compound; symmetry; case; theory; vacuum work function [eV]
Rh5Ge; P-3m1; (0001) surface; ML-r2SCAN; 4.9
C₂HfTa₂; Fddd, No. 70; (001) face; ML-r2SCAN; 3.4
YCa5Mg2; I4/mmm; (112) surface; ML-r2SCAN; 2.9
Ge₃Pt₂; P2₁/m, No. 11; (100) face; ML-r2SCAN; 4.7